ML estimates for real and hypothetical materials

We ran ML-r2SCAN+rVV10 and r2SCAN on C18H14BrNO2 in P-1, no. 2 and found that its highest polar longitudinal frequency is 3277 cm-1. We ran ML-r2SCAN+rVV10 on LiAgB2S4 in I-4, no. 82 (T = 300 K) and found that its median lifetime (heat carriers) is 13.9 ps. We ran ML-DFT-r2SCAN on strontium magnesium zirconium oxide (Sr2MgZrO6) in I4/mmm, no. 139 and found that its states at Fermi level is 0.391 per eV per atom. When yttrium oxide (Y2O) in P4/nmm, no. 129 is calculated with ML-r2SCAN+rVV10, the states at Fermi level is 0.477 per eV per atom. When LiScSeS in R3m, no. 160 is calculated with ML-DFT-r2SCAN, the vibrational free energy (600 K) is -127 meV/atom. When Tl2ZnSiTe4 in I-42m, no. 121 is calculated with ML-r2SCAN+rVV10 shifted to the HSE06 gap, the refractive index at 589 nm (across c) is 3.95. When MgCd2ZnS4 in I-4 is calculated with ML-r2SCAN+rVV10 and r2SCAN, the hole polaron mass is 1.23 m_e. When vanadium rhodium antimonide (VRhSb2) in P-3m1, no. 164 is calculated with ML-DFT-r2SCAN, the hydrostatic bulk modulus is 111 GPa. We ran ML-r2SCAN+rVV10 shifted to the HSE06 gap on GaTeI in Pca21 and found that its birefringence at long wavelengths is 0.084. We ran ML-DFT-r2SCAN on Sc3Ir2Ga3 in P4/mmm and found that its interband ε2 (0.75 eV) is 46.9. We ran ML-DFT-r2SCAN on Zr6CoRh5 intermetallic in Immm, no. 71 and found that its mean interband ε2 from 800 to 2500 nm is 39.4. We ran ML-r2SCAN+rVV10 on ruthenium bismuth chloride (RuBi4Cl2) in C2/m, no. 12 and found that its Poisson ratio is 0.336. When PtF3 in R-3 is calculated with ML-DFT-r2SCAN, the r2SCAN gap without the coupling is 1.22 eV. We ran ML-DFT-r2SCAN on calcium iridium vanadium silicide (Ca2Ir4VSi3) in P-4m2, no. 115 and found that its cohesive energy with spin-orbit coupling is 5.75 eV/atom. We ran ML-DFT-r2SCAN on ScY2Cu intermetallic in P4/mmm, no. 123 and found that its absorption of a small sphere in water (700 to 1350 nm) is 6.60 μm²/μm³. When ZnCr5S8 in I-4m2 (at 300 K) is calculated with ML-DFT-r2SCAN, the median speed (heat carriers) is 3.16 km/s.